Estimated by a model fitted to DFT

[ML-predicted HSE06 hybrid DFT] hexagonal GeO2, pair made of substitutional S on the O site and interstitial N: E_b ((S_O–N_i)••• formed from S_O• + N_i••, positive = bound) = 0.52 eV
[surrogate HSE06 hybrid DFT] wurtzite AlN, pair made of substitutional Ge on the Al site and substitutional Mn on the Al site: E_b (neutral pair from neutral constituents, positive = bound) = 3.54 eV
[surrogate HSE06 hybrid DFT] diamond (C), pair made of Au on a lattice site and P on a lattice site: E_b (neutral pair from neutral constituents, positive = bound) = 4.95 eV
[ML-estimated HSE06 hybrid DFT] monoclinic ordered Hf0.5Zr0.5O2 (Pc, no. 7), pair made of a Hf antisite on the O site and substitutional Ta on the Hf site, ordered alloy structure: E_b ((Hf_O–Ta_Hf)′′′′′ formed from Hf_O′′ + Ta_Hf′′′, positive = bound) = 1.44 eV
[ML-estimated HSE06 hybrid DFT] wurtzite GaN (P63mc), P on N's site next to Y on Ga's site: E_b (neutral pair from neutral constituents, positive = bound) = -0.44 eV
[ML-HSE06 hybrid DFT] monoclinic ZrO2, pair made of substitutional Zn on the Zr site and interstitial Zr: E_b (neutral pair from neutral constituents, positive = bound) = 8.49 eV
[ML-estimated HSE06 hybrid DFT] β-Si3N4 (P63/m, no. 176), pair made of substitutional Se on the N site and substitutional Sn on the Si site: E_b ((Se_N–Sn_Si)′ formed from Se_N• + Sn_Si′′, positive = bound) = 2.06 eV
[estimated HSE06 hybrid DFT] monoclinic ZnGaInO4 (P2/m, no. 10), pair made of substitutional As on the Ga site and substitutional Nb on the In site, ordered alloy structure: E_b (Fermi level at the valence band maximum, positive = bound) = -0.94 eV
[surrogate HSE06 hybrid DFT] alpha-SnO (P4/nmm, no. 129), pair made of substitutional Be on the Sn site and substitutional Si on the Sn site: E_b ((Be_Sn–Si_Sn)′ formed from Be_Sn′ + Si_Sn×, positive = bound) = 0.14 eV
[surrogate HSE06 hybrid DFT] diamond cubic Si, pair made of O on a lattice site and interstitial C: E_b ((O_Si–C_i)× formed from O_Si× + C_i×, positive = bound) = 3.1 eV
[ML-HSE06 hybrid DFT] cubic In2O3, pair made of substitutional Cl on the O site and substitutional Ti on the In site: E_b ((Cl_O–Ti_In)•• formed from Cl_O• + Ti_In•, positive = bound) = -0.38 eV
[surrogate HSE06 hybrid DFT] 2H-MoS2 (P63/mmc), Zn on Mo's site next to a vacancy of S: E_b ((Zn_Mo–V_S)′′′ formed from Zn_Mo′′ + V_S′, positive = bound) = 0.35 eV
[ML-estimated HSE06 hybrid DFT] corundum (Al2O3), pair made of substitutional Ca on the Al site and substitutional Lu on the Al site: E_b ((Ca_Al–Lu_Al)• formed from Ca_Al• + Lu_Al×, positive = bound) = 0.26 eV
[ML-estimated HSE06 hybrid DFT] 4H-SiC, pair made of substitutional O on the C site and interstitial Cr: E_b ((O_C–Cr_i)× formed from O_C× + Cr_i×, positive = bound) = 1.84 eV
[estimated HSE06 hybrid DFT] rutile TiO2, pair made of substitutional Be on the Ti site and substitutional Te on the O site: E_b (Fermi level at the host's own trapped hole's level, positive = bound) = 2.81 eV
[ML-predicted HSE06 hybrid DFT] zincblende Si0.5Ge0.5, pair made of substitutional As on the Si site and substitutional Be on the Si site, ordered alloy structure: E_b ((As_Si–Be_Si)′ formed from As_Si• + Be_Si′′, positive = bound) = 0.58 eV
[ML-estimated HSE06 hybrid DFT] HfO2 (Pca21), Lu on Hf's site next to Ti on Hf's site: E_b (neutral pair from neutral constituents, positive = bound) = 0.24 eV
[ML-predicted HSE06 hybrid DFT] tetragonal TiSrO3, pair made of substitutional Ga on the Sr site and substitutional Sn on the Sr site: E_b (neutral pair from neutral constituents, positive = bound) = 0.14 eV
[ML-estimated HSE06 hybrid DFT] ceria (CeO2) (Fm-3m, no. 225), pair made of substitutional Na on the Ce site and substitutional Zn on the Ce site: E_b ((Na_Ce–Zn_Ce)′′ formed from Na_Ce′ + Zn_Ce′, positive = bound) = 0.98 eV
[estimated HSE06 hybrid DFT] cubic BAs (F-43m, no. 216), pair made of substitutional S on the As site and substitutional Zr on the B site: E_b ((S_As–Zr_B)•• formed from S_As• + Zr_B•, positive = bound) = -0.08 eV
[estimated HSE06 hybrid DFT] CuAu-I ordered In0.5Ga0.5As (P-4m2, no. 115), pair made of substitutional Ba on the Ga site and substitutional Mg on the Ga site, ordered alloy structure: E_b ((Ba_Ga–Mg_Ga)′ formed from Ba_Ga× + Mg_Ga′, positive = bound) = 0.12 eV
[estimated HSE06 hybrid DFT] alpha-quartz SiO2 (P3221), Ge on Si's site next to interstitial Li: E_b ((Ge_Si–Li_i)′ formed from Ge_Si× + Li_i′, positive = bound) = 2.65 eV
[estimated HSE06 hybrid DFT] β-Ga2O3 (C2/m, no. 12), pair made of substitutional Li on the Ga site and substitutional Y on the Ga site: E_b (neutral pair from neutral constituents, positive = bound) = 0.57 eV
[ML-estimated HSE06 hybrid DFT] h-BN (P63/mmc), C on B's site next to Ti on B's site: E_b (neutral pair from neutral constituents, positive = bound) = 0.87 eV
[estimated HSE06 hybrid DFT] cassiterite (SnO2), pair made of substitutional Mo on the Sn site and substitutional Ta on the Sn site: E_b ((Mo_Sn–Ta_Sn)••• formed from Mo_Sn•• + Ta_Sn•, positive = bound) = -0.54 eV
[estimated HSE06 hybrid DFT] rhombohedral LaAlO3 (R-3c), Sn on Al's site next to interstitial Li: E_b (neutral pair from neutral constituents, positive = bound) = 0.29 eV
[surrogate HSE06 hybrid DFT] wurtzite BeO (P63mc, no. 186), pair made of interstitial Cr and interstitial vanadium: E_b (Fermi level in the middle of the gap, positive = bound) = 0.41 eV
[surrogate HSE06 hybrid DFT] diamond-cubic Ge (Fd-3m, no. 227), pair made of interstitial H and interstitial Mn: E_b (Fermi level at the conduction band minimum, positive = bound) = 1.47 eV
[surrogate HSE06 hybrid DFT] cubic Y2O3 (Ia-3, no. 206), pair made of substitutional Na on the Y site and interstitial O: E_b ((Na_Y–O_i)′′′′ formed from Na_Y′′ + O_i′′, positive = bound) = -1.1 eV
[ML-predicted HSE06 hybrid DFT] hafnon (HfSiO4), pair made of substitutional C on the Si site and substitutional W on the Si site: E_b ((C_Si–W_Si)•• formed from C_Si× + W_Si••, positive = bound) = 0.39 eV
[ML-predicted HSE06 hybrid DFT] zincblende InP (F-43m, no. 216), pair made of substitutional As on the P site and a P antisite on the In site: E_b (Fermi level in the middle of the gap, positive = bound) = 0.18 eV
[ML-predicted HSE06 hybrid DFT] tungstenite (WS2) (P63/mmc, no. 194), pair made of substitutional Mo on the W site and substitutional Mo on the W site: E_b ((Mo_W–Mo_W)× formed from Mo_W× + Mo_W×, positive = bound) = -0.17 eV